Machine-learning estimates, not calculations

estimated r2SCAN+rVV10 predicts that P63/mmc PtSn(10-10) on Pbca PdSe2(001) (remark: this method failed a lab check: work of separation) has a work of separation per unit area of 0.7 J/m^2.

estimated r2SCAN+rVV10 predicts that the Ta(110)–Ni<sub>2</sub>B(101) interface (remark: this method has passed no lab check, and failed one on pairs that react) has an interface separation energy of 4.9 J/m^2.

estimated r2SCAN+rVV10 predicts that cubic GeTe(100) deposited on Ba<sub>3</sub>TiS<sub>5</sub>(001) has a work of separation per unit area of 0.7 J/m^2.

estimated r2SCAN+rVV10 predicts that BaH<sub>2</sub>(100) deposited on NaCl(100) has a work of separation per unit area of 0.7 J/m^2.

estimated r2SCAN+rVV10 predicts that TaB<sub>2</sub>(0001) deposited on TaBO<sub>4</sub>(100) (remark: this method failed a lab check: work of separation) has a work of separation per unit area of 2.3 J/m^2.

estimated r2SCAN+rVV10 predicts that NbAs<sub>2</sub>(001) deposited on SnO<sub>2</sub>(100) (remark: this method failed a lab check: work of separation) has a work of separation per unit area of 2.8 J/m^2.

estimated r2SCAN+rVV10 gives bcc W(110) deposited on InGaSb<sub>2</sub>(100) [zincblende (110)] (remark: this method failed a lab check: work of separation) a work of separation per unit area of 2.6 J/m^2.

estimated r2SCAN+rVV10 gives Ca<sub>2</sub>AsI(10-11) deposited on AlP(110) a work of separation per unit area of 0.5 J/m^2.

estimated r2SCAN+rVV10 predicts that Co<sub>3</sub>O<sub>4</sub>(110) deposited on SrHfO<sub>3</sub>(001) has a work of separation per unit area of 2.7 J/m^2.

estimated r2SCAN+rVV10 gives SnO(001) deposited on InSbS<sub>3</sub>(001) a work of separation per unit area of 0.3 J/m^2.

estimated r2SCAN+rVV10 gives PdTe<sub>2</sub>(0001) deposited on Lu(0001) a work of separation per unit area of 2.6 J/m^2.

estimated r2SCAN+rVV10 gives I4/mmm VNi3(001) on P4/mmm CoPt(001) a work of separation per unit area of 5.3 J/m^2.